Estimated by a model fitted to DFT

{"compound": "film of B2 PrMg(100) on tetragonal CuInSe2(110)", "method": "ML-predicted r²SCAN+rVV10", "remark": "this method failed a lab check: work of separation", "W_sep [J/m^2]": 2.04}
{"compound": "film of chalcopyrite CaGeN2(001) on orthorhombic HfGeTe4(010)", "method": "ML-predicted r²SCAN+rVV10", "W_sep [J/m^2]": 0.66}